Machine-learning estimates, not calculations

Crystal & Method & Remark & Work of separation [J/m²] \\
\hline
Pmn21 WTe2(001) on Ibam Ba2ZnAs2(010) & surrogate r²SCAN+rVV10 & this method failed a lab check: work of separation & 0.6 \\
Fm-3m Ag(110) on P42/mmc PtS(112) & surrogate r²SCAN+rVV10 & this method failed a lab check: work of separation & 1.6 \\